ML-r²SCAN+rVV10 gives SrCdBr4 in Cm a vibrational free energy (600 K) of -248 meV/atom. ML-r2SCAN predicts that CaLa2Mg9 in R-3m has a vibrational free energy (600 K) of -169 meV/atom. ML-r2SCAN predicts that BiMnS2Cl in Pnma has a vibrational free energy (600 K) of -171 meV/atom. ML-r²SCAN+U gives Co2TiO4 (dicobalt titanate) in Fd-3m a vibrational free energy (600 K) of -42 meV/atom. ML-r2SCAN predicts that Tl2Ti3OCl12 in R-3m has a vibrational free energy (600 K) of -173 meV/atom. ML-r²SCAN+rVV10 predicts that Bi6ZnTe10 in R-3m has a vibrational free energy (600 K) of -266 meV/atom. ML-r²SCAN+rVV10 gives BiSCl (bismuth sulfide chloride) in Pnma a vibrational free energy (600 K) of -187 meV/atom. ML-r²SCAN+U gives Cs2RbIrF6 in Immm a vibrational free energy (600 K) of -165 meV/atom. ML-r²SCAN+rVV10 predicts that BaCu2SnSe4 in I222 has a vibrational free energy (600 K) of -215 meV/atom. ML-r²SCAN+U gives ScLa2NbO6 in C2/c a vibrational free energy (600 K) of -71 meV/atom. ML-r2SCAN gives Cu3OF5 in P1 a vibrational free energy (600 K) of -83 meV/atom. ML-r2SCAN predicts that In2GeSi in I-42d has a vibrational free energy (600 K) of -170 meV/atom. ML-r2SCAN predicts that CaLiO4 in Pccm has a vibrational free energy (600 K) of -58 meV/atom. ML-r2SCAN predicts that Mn16VSn3Rh18 in R3m has a vibrational free energy (600 K) of -146 meV/atom. ML-r2SCAN predicts that InGaPbO6 in P-31c has a vibrational free energy (600 K) of -55 meV/atom. ML-r²SCAN+rVV10 predicts that Tb2MgAl2Te7 in Pca21 has a vibrational free energy (600 K) of -206 meV/atom.